README: all listed values are machine-learned estimates of what the stated method would give and should not be cited as calculations or measurements. Some random noise has been added.

The ML-HSE value of the binding energy (positive if they attract) (between neutral defects) for a B–Hf defect pair (BGe–HfGe) in α-germanium is 0.9 eV.
For the Rh(001)-on-fluorite-structured CaF₂(111) interface carrying a sheet density of 5.9e14 H atoms per cm² (remark: this method failed a lab check: a work of adhesion's change between two substrates), the relaxed adhesion energy (work per area to split the interface, minimized over which surface keeps the impurity) at the ML-r2SCAN+rVV10 level of theory is 0.5 J/m².
ML-r²SCAN film-substrate work of separation (including relaxation, with the impurity remaining on the surface where it is more stable) for the Sc(0001)-on-CrB-structured VB(111) interface carrying 9.2e14 atoms/cm² of N (remark: not checked against measurements): 2.5 J/m².
With the ML-HSE functional, the binding energy (positive if they attract) (between neutral defects) for Na replacing Si complexed with vanadium replacing Ge in zinc-blende SiGe (F-43m, ordered arrangement of the alloy atoms) works out to 2.71 eV.
When an interstitial O atom at the boundary between Si(110) and a film of CaSi (CrB type) (remark: an idealized interface) is treated with ML-r²SCAN, the segregation energy (final minus initial energy as the dopant leaves the semiconductor interior for the best interface site) is -2.3 eV.
If you need the relaxed work of separation (cost per unit area of detaching the film, with the impurity on the more favourable face) for the Cu(111)/rhombohedral trifluoride-structured AlF₃(011̄2) boundary decorated with 5.6 atoms of F per square nanometre (remark: this method failed a lab check: a work of adhesion's change between two substrates), ML-r2SCAN+rVV10 gives 1.4 J/m².
Q: What is the ML-HSE complex binding energy (isolated defects minus complex) for neutral pair from neutral constituents for Ta on Hf's site next to Te on O's site in monoclinic HfO2 (P21/c)? A: about 0.0 eV.
The best-site segregation energy obtained with ML-r²SCAN for the Zn_Si substitutional defect placed at the Pt₂Ge-on-Si(111) interface (remark: an idealized interface) is -1.4 eV.
Within ML-r²SCAN, the segregation energy for Li at an interstitial site at the interface that Si(100) forms with a-Sc₀.₆La₀.₄O₁.₅ (remark: an idealized interface; a learned potential made the glass) comes to -2.9 eV.
The ML-HSE number for the interstitial trapping energy (energy before capture minus energy after, neutral charge states throughout) of an interstitial Mo atom attached to a monovacancy with three Sn substituted in its first shell in diamond cubic Si (Fd-3m) is 1.5 eV.
In ML-r²SCAN, the segregation energy (final minus initial energy as the dopant leaves the semiconductor interior for the best interface site) associated with Sn on the Si sublattice located at the Si(110)/CoSi boundary (remark: an idealized interface) is -0.9 eV.
